Estimates from a network trained on simulations for real and hypothetical materials (not simulated directly).

compound, space group, case, functional, electron work function [eV]
Ta8Te, R-3, (21-31) surface, ML-r2SCAN+rVV10, 3.87